ML estimates for possibly hypothetical materials:

* USr₂O₂N₂(301) surface in I4/mmm, #139: ML-r2SCAN+U+rVV10 ionization potential 3.5 eV
* U₃SrRb₂K₂O₁₂(100) surface in Im3̄m, #229: ML-r2SCAN+rVV10 ionization potential 4.1 eV
* calcium molybdenum oxide (CaMoO₄) in Pbcn, #60, (111) facet: ML-r²SCAN ionization potential 7.6 eV
* rubidium sodium copper phosphide (Rb₃Na₂CuP₂) in P6₃/mmc, #194, (0001) facet: ML-r2SCAN+rVV10 ionization potential 1.4 eV
* CsAgTe in Pmma, (110) surface: ML-r2SCAN+rVV10 ionization potential 4.0 eV
* LiFeO2 in P21/m, (101) surface: ML-r2SCAN+U+rVV10 ionization potential 5.2 eV
* BaPO3F in P21/c, (010) surface: ML-r²SCAN ionization potential 6.9 eV
* AgBi₂TaO₁₀Te₂(110) surface in P1̄, #2: ML-r²SCAN ionization potential 5.3 eV